According to ML-hybrid DFT (HSE06), the (001) Sr₃Cu₂O₄Cl₂ surface (I4/mmm) (from the bulk band edges) has a valence band maximum below the vacuum level of 6.12 eV.
At the ML-r2SCAN with HSE06 band edges level, O on As's site in Li3AlAs2 (Ibam) (remark: further charges may be stable) shows an ε(+/0) − Ev of 1.34 eV.